Surrogate-model predictions

When tetragonal Mo3B2(100) grown on monoclinic CoGe(001) is calculated with ML-estimated r2SCAN+rVV10, the ideal work of separation is 5.2 J/m².
We ran ML-estimated r2SCAN+rVV10 on P4/nmm LaOBr(001) on I-42d CuGaTe2(110) and found that its ideal work of separation is 0.2 J/m².
When tetragonal GeO2(110) grown on monoclinic SrBiO3(10-1) is calculated with ML-estimated r2SCAN+rVV10, the ideal work of separation is 2 J/m².
We ran ML-estimated r2SCAN+rVV10 on fluorite-type PtIn2(111) grown on hexagonal Sc5Ge3(0001) and found that its ideal work of separation is 2.7 J/m².
We ran ML-estimated r2SCAN+rVV10 on orthorhombic Ru5Si3(100) grown on tetragonal Zr3Si(100) and found that its ideal work of separation is 4.8 J/m².
When orthorhombic NbB(111) grown on hexagonal Dy(10-10) is calculated with ML-estimated r2SCAN+rVV10, the ideal work of separation is 3.4 J/m².
When cubic ScS(100) grown on trigonal Mg4Ta2O9(0001) is calculated with ML-estimated r2SCAN+rVV10 (remark: this method failed a lab check: work of separation), the ideal work of separation is 0.6 J/m².
When orthorhombic BaPd(111) grown on monoclinic Al2Ge2O7(100) is calculated with ML-estimated r2SCAN+rVV10 (remark: this method failed a lab check: work of separation), the ideal work of separation is 2.3 J/m².